Properties predicted by machine learning for possibly hypothetical materials (not calculations):

When the (001) facet of W3FeBa4O12 (space group C2/m, No. 12) is calculated with ML-r²SCAN, the directionally averaged tensile surface stress is -0.02 N/m.

We ran ML-r²SCAN on the (20-25) facet of Ti2HfN3 (space group P6_3/mmc, No. 194) and found that its directionally averaged tensile surface stress is 2.45 N/m.

We ran ML-r²SCAN+rVV10 on the (102) facet of SeF4 (space group P2_12_12_1, No. 19) and found that its directionally averaged tensile surface stress is 0.01 N/m.

We ran ML-r²SCAN on the (10-11) facet of CoMgGe (space group P-3m1, No. 164) and found that its directionally averaged tensile surface stress is 0.92 N/m.

We ran ML-r²SCAN+rVV10 on the (11-1) surface of BaLa2Ag2SnS6 (space group Pc) and found that its directionally averaged tensile surface stress is 0.31 N/m.

When the (10-11) facet of Sn3Al8GeS4 (space group P6_3/mcm, No. 193) is calculated with ML-r²SCAN, the directionally averaged tensile surface stress is 0.64 N/m.

When the (101) facet of Al4Pd (space group I4/m, No. 87) is calculated with ML-r²SCAN, the directionally averaged tensile surface stress is 1.57 N/m.

When the (201) facet of TiCa3Se4 (space group Cmmm, No. 65) is calculated with ML-r²SCAN+rVV10, the directionally averaged tensile surface stress is 1.19 N/m.

When the (20-1) facet of AuNiCa3 (space group C2/m, No. 12) is calculated with ML-r²SCAN+rVV10, the directionally averaged tensile surface stress is 0.45 N/m.

When the (100) surface of BeZn4Se5 (space group I-4m2) is calculated with ML-r²SCAN, the directionally averaged tensile surface stress is 0.32 N/m.

We ran ML-r²SCAN on the (0001) surface of NaTbS2 (space group R-3m) and found that its directionally averaged tensile surface stress is -0.55 N/m.

We ran ML-r²SCAN on the (100) surface of CaW2O7 (space group P21/c) and found that its directionally averaged tensile surface stress is 0.31 N/m.

We ran ML-r²SCAN on the (110) surface of CaGeP2 (space group I-42d) and found that its directionally averaged tensile surface stress is 1.13 N/m.

We ran ML-r²SCAN on the (10-10) facet of Ti3RhS6 (space group P-31c, No. 163) and found that its directionally averaged tensile surface stress is -0.25 N/m.

When the (110) facet of BiAg3Se4 (space group C2/m, No. 12) is calculated with ML-r²SCAN+rVV10, the directionally averaged tensile surface stress is 0.15 N/m.

We ran ML-r²SCAN+rVV10 on the (001) facet of Bi3AsS3 (space group P2_1/m, No. 11) and found that its directionally averaged tensile surface stress is 0.07 N/m.

When the (001) facet of WMn2Ti2Sc2O13 (space group I4_1/a, No. 88) is calculated with ML-r²SCAN+U, the directionally averaged tensile surface stress is 1.86 N/m.

When the (110) facet of PtMgSiO6 (space group P4_2nm, No. 102) is calculated with ML-r²SCAN, the directionally averaged tensile surface stress is 1.09 N/m.

When the (100) facet of CuCeSb2 (space group P4/nmm, No. 129) is calculated with ML-r²SCAN, the directionally averaged tensile surface stress is 0.57 N/m.

We ran ML-r²SCAN on the (001) facet of Sn2RhSr (space group Cmcm, No. 63) and found that its directionally averaged tensile surface stress is 1.04 N/m.

When the (210) facet of ullmannite-type NiSbSe is calculated with ML-r²SCAN, the directionally averaged tensile surface stress is 1.23 N/m.

When the (20-1) facet of Sc2AgTe3 (space group C2/m, No. 12) is calculated with ML-r²SCAN, the directionally averaged tensile surface stress is 0.63 N/m.

When the (102) facet of BiIrSm (space group Pnma, No. 62) is calculated with ML-r²SCAN, the directionally averaged tensile surface stress is 1.57 N/m.

When the (100) facet of W9RhSnAlLi2 (space group F-43m, No. 216) is calculated with ML-r²SCAN, the directionally averaged tensile surface stress is 2.59 N/m.

When the (213) facet of Fe2YSi2 (space group I4/mmm, No. 139) is calculated with ML-r²SCAN, the directionally averaged tensile surface stress is 0.37 N/m.

When the (100) facet of RhSr (space group Pnma, No. 62) is calculated with ML-r²SCAN, the directionally averaged tensile surface stress is 1.06 N/m.

When the (30-4) facet of SnCdAg2Te4 (space group Pc, No. 7) is calculated with ML-r²SCAN, the directionally averaged tensile surface stress is 0.31 N/m.

When the (001) facet of As2P2Te6 (space group P2_1/c, No. 14) is calculated with ML-r²SCAN+rVV10, the directionally averaged tensile surface stress is 0.12 N/m.

When the (10-11) facet of CaBa2O3 (space group P-3m1, No. 164) is calculated with ML-r²SCAN, the directionally averaged tensile surface stress is 0.89 N/m.

When the (100) facet of Y2SbS2 (space group Pa-3, No. 205) is calculated with ML-r²SCAN, the directionally averaged tensile surface stress is 0.74 N/m.

We ran ML-r²SCAN+rVV10 on the (010) facet of Sr3S4I2 (space group C2/c, No. 15) and found that its directionally averaged tensile surface stress is 0.29 N/m.

When the (100) surface of Hf5Sn4 (space group P41212) is calculated with ML-r²SCAN, the directionally averaged tensile surface stress is 1.62 N/m.